| crystal | symmetry | theory | θ_Debye [K] |
|---|---|---|---|
| In₃Pt₇ | Immm, #71 | ML-r2SCAN | 232 |
| In4Ni2Zn | R-3m | ML-r2SCAN | 237 |
| K₂Li₂PaSe₁₉Ti₆ | C2/m, #12 | ML-r²SCAN+rVV10 | 190 |
| InLaMnS₃ | Pnma, #62 | ML-r2SCAN | 249 |
| GaInS₅Sr₂ | Cmc2₁, #36 | ML-r²SCAN+rVV10 | 284 |
| Al₄YZn | F4̄3m, #216 | ML-r2SCAN | 428 |
| LiO₈PrW₂ | C2, #5 | ML-r2SCAN | 344 |
| Ge₄IrRh₃Zr₂ | P4̄m2, #115 | ML-r2SCAN | 302 |
| Al₂CaTe₄ | I422, #97 | ML-r²SCAN+rVV10 | 199 |
| Nb6InSi | Pm-3 | ML-r2SCAN | 327 |
| CaCuTa | P6₃mc, #186 | ML-r2SCAN | 262 |
| In₂Ir₃Si | Cmmm, #65 | ML-r2SCAN | 298 |
| B₅PbSc₃ | Pc, #7 | ML-r2SCAN | 610 |
| Mg11Sc2Cu2Au2 | P-4m2 | ML-r2SCAN | 319 |
| Ca2TiTa2Sn3 | Cm | ML-r2SCAN | 276 |
| AsNbS₅ | P2₁/m, #11 | ML-r²SCAN+rVV10 | 271 |
| O₆Ra₂WZr | I4/mmm, #139 | ML-r²SCAN+U | 411 |
| C₂H₁₂GaHo₂O₁₁P₃ | Cc, #9 | ML-r²SCAN+rVV10 | 418 |
| Au₂CaInNiPdSi₄ | I4mm, #107 | ML-r2SCAN | 271 |
| Zr2AuAl8 | P4/mmm | ML-r2SCAN | 421 |
| B₈Mo₂Rh₃Sr₇ | C2/m, #12 | ML-r2SCAN | 289 |
| Ba₂Ga₂InRh₅Sn₃ | P4̄m2, #115 | ML-r2SCAN | 224 |
| Ba2SrPd4Ge3 | P-4m2 | ML-r2SCAN | 192 |
| B₃O₆P | Cmc2₁, #36 | ML-r2SCAN | 687 |
| CoPY | Pnma, #62 | ML-r2SCAN | 468 |
| La₅Tc₂ | C2/c, #15 | ML-r2SCAN | 151 |
| NiRh₅TeZn₁₀ | Fdd2, #43 | ML-r2SCAN | 310 |
| LaMnO₁₁ | C2/m, #12 | ML-r2SCAN | 268 |
| Ag₂O₅SiZn₂ | P6₃, #173 | ML-r2SCAN | 296 |
| C₃NO₄Sc₈ | R3̄m, #166 | ML-r2SCAN | 830 |
| ZnMnTl2F6 | Fm-3m | ML-r²SCAN+U | 267 |
| Ag₂CaI₄ | I4̄2m, #121 | ML-r²SCAN+rVV10 | 102 |